Estimates for ideal, clean interfaces

Calculations on tetragonal CuInS₂(110) deposited on tetragonal AlInP₂(100) [zincblende (110)] with surrogate r²SCAN+rVV10 yield an interfacial work of separation of 1.75 J/m2. Calculations on kagome CoSn(0001) deposited on α2-Ti₃Al(0001) with surrogate r²SCAN+rVV10 yield an interfacial work of separation of 4.56 J/m2. Calculations on Rh(111) on Ti2N(101) (anti-rutile structure) with surrogate r²SCAN+rVV10 (remark: this method has passed no lab check, and failed one on pairs that react) yield an interfacial work of separation of 4.39 J/m2. With surrogate r²SCAN+rVV10, we obtain for the interface between Ag(001) and RuO₂(101) (remark: this method has passed no lab check, and failed one on pairs that react) an interfacial work of separation of 1.4 J/m2. With surrogate r²SCAN+rVV10, we obtain for hexagonal BaAg₅(0001) deposited on cubic PrB₆(111) an interfacial work of separation of 1.6 J/m2. Calculations on hexagonal Hf₃Al₃C₅(0001) deposited on orthorhombic HfSi₂(001) with surrogate r²SCAN+rVV10 yield an interfacial work of separation of 2.45 J/m2. Calculations on the interface between Ce(111) and MoC(101̄0) with surrogate r²SCAN+rVV10 (remark: this method has passed no lab check, and failed one on pairs that react) yield an interfacial work of separation of 4.36 J/m2. With surrogate r²SCAN+rVV10, we obtain for Pm-3m ScAl3(100) on Fm-3m Co(111) an interfacial work of separation of 3.78 J/m2. With surrogate r²SCAN+rVV10, we obtain for tetragonal Sn(110) deposited on orthorhombic Rh₂S₃(010) (remark: this method failed a lab check: work of separation) an interfacial work of separation of 1.55 J/m2. With surrogate r²SCAN+rVV10, we obtain for perovskite YCrO₃(001) deposited on cubic ScNiBi(110) an interfacial work of separation of 1.77 J/m2. Calculations on rhombohedral KDyS₂(101̄4) deposited on rock-salt KH(110) with surrogate r²SCAN+rVV10 yield an interfacial work of separation of 0.56 J/m2. With surrogate r²SCAN+rVV10, we obtain for cubic ZrRh₃(100) deposited on D022 NbGa₃(001) an interfacial work of separation of 5.3 J/m2. Calculations on orthorhombic MgB₄(100) deposited on scheelite-type CaZnF₄(112) with surrogate r²SCAN+rVV10 yield an interfacial work of separation of 1.03 J/m2. Calculations on hexagonal NbB₂(0001) deposited on cubic ScAuSn(110) with surrogate r²SCAN+rVV10 (remark: this method failed a lab check: work of separation) yield an interfacial work of separation of 3.54 J/m2. Calculations on tetragonal Mn₃Ga(001) deposited on cubic PbTe(110) with surrogate r²SCAN+rVV10 (remark: this method failed a lab check: work of separation) yield an interfacial work of separation of 1.42 J/m2. Calculations on tetragonal CdZnTe₂(112) [zincblende (110)] deposited on tetragonal HgI₂(001) with surrogate r²SCAN+rVV10 yield an interfacial work of separation of 0.15 J/m2.